Calculated results with some random noise added

Q: What does approximate HSE06 give for a single Mg atom replacing Hf next to a vacancy on the O sublattice in m-HfO2?
A: The pair binding energy at total charge 0 is 1.63 eV.